Learned estimates of DFT results for known or invented materials (not simulated directly):

ML-r2SCAN run on YTaO₄ (yttrium tantalate) in Imm2, orthorhombic finished: high-frequency relative permittivity = 4.5
ML-r2SCAN run on Mg₂YCu₃ intermetallic in R-3m, rhombohedral, (0001) face finished: γ_surf = 1.1 J/m²